Source of all values: a machine-learned model estimating the named method's output, not calculations or measurements. Some random noise has been added.

Method: surrogate HSE06; property: neutral-pair binding energy; structure: Bi on the La sublattice and a single Si atom replacing O on neighbouring sites in hexagonal La2O3; value: about 3.7 eV.
Question: For the nearest-neighbour pair of Si occupying one O site and a single S atom replacing O in θ-Al2O3, what is the binding energy (drop in energy from two distant neutral defects to one neutral pair) in surrogate HSE06? Answer: -1.23 eV.
Density functional theory with surrogate HSE06 puts the defect binding energy (pair and separate parts all uncharged, positive means bound) for Ni at an interstitial site and the S interstitial side by side in zircon, ZrSiO4 at 4.0 eV.
If you need the binding energy (cost of moving the two defects far apart, all species neutral) for a pair of adjacent defects in zinc-blende GaSb comprising a single Zn interstitial and an extra Ti atom between lattice sites, surrogate HSE06 gives 0.9 eV.
Going by surrogate HSE06, the neutral complex binding energy for substitutional Nb on the Al site in the first coordination shell of an interstitial Mn atom in AlAs (F-43m) should be about 1.8 eV.
The entry for bixbyite In2O3 containing a single Mo atom replacing In and Cl on the O sublattice as nearest neighbours records the surrogate HSE06 pair dissociation energy (energy needed to split the neutral pair into isolated neutral defects) as 0.0 eV.
We report the surrogate HSE06 association energy (energy released on pairing, with all species neutral) for BN (F-43m) with O occupying one N site sitting right next to the Cr_B substitutional defect as 0.94 eV.
